* Rb3KTl2F6 (space group C2/m): ML-r²SCAN shear modulus μ 11.2 GPa